Machine-learning estimates, not calculations

ML-HSE06 run on 4H-SiC, pair made of a Li interstitial and a C-on-Si antisite (Liᵢ–C_Si) (remark: shallow levels aren't counted) finished: E_CBM - E(+/-) = 0.44 eV
surrogate HSE06 run on bixbyite In₂O₃ (#206), pair made of a Mo-on-In substitution and an I-on-O substitution (Mo_In–I_O) (remark: shallow levels aren't counted) finished: E_CBM - E(2+/+) = 0.03 eV
surrogate HSE06 run on 2H-MoS₂ (#194), pair made of a Mo vacancy and a N-on-S substitution (V_Mo–N_S) (remark: shallow levels aren't counted) finished: E_CBM - E(-/2-) = 0.54 eV
ML-HSE06 run on β-Ga2O3 (C2/m), Fe on Ga's site next to La on Ga's site (remark: shallow levels aren't counted) finished: E_CBM - E(0/-) = 0.45 eV
estimated HSE06 run on diamond cubic Si, pair made of a Li interstitial and a H interstitial (Liᵢ–Hᵢ) (remark: shallow levels aren't counted) finished: E_CBM - E(2+/0) = 1.05 eV
ML-estimated HSE06 run on ordered Hf₀.₅Zr₀.₅O₂ (#7), pair made of a W-on-Zr substitution and a C-on-O substitution (W_Zr–C_O), ordered arrangement of the alloy atoms (remark: shallow levels aren't counted) finished: E_CBM - E(0/-) = 1.4 eV
ML-HSE06 run on wurtzite GaN (P63mc), As on N's site next to interstitial F (remark: shallow levels aren't counted) finished: E_CBM - E(2+/+) = 2.59 eV
ML-HSE06 run on zircon-type HfSiO₄, pair made of a Mg-on-Si substitution and a Mg-on-Si substitution (Mg_Si–Mg_Si) (remark: shallow levels aren't counted) finished: E_CBM - E(0/2-) = 5.24 eV